Surrogate-model predictions

W occupying one Hf site immediately neighbouring substitutional C on the Hf site in polar orthorhombic HfO2 was studied in ML-predicted HSE06 (remark: shallow levels aren't counted), where its ε(+1/0) − E_V equals 3.64 eV.